* orthorhombic Rb2HTiO3 (Pnma): ML-r²SCAN + SOC k-linear conduction-band spin-splitting coefficient 0.0000 eV Å
* hexagonal PrNi4B (P6/mmm): ML-DFT (r2SCAN) real permittivity ε′ at 633 nm -4.5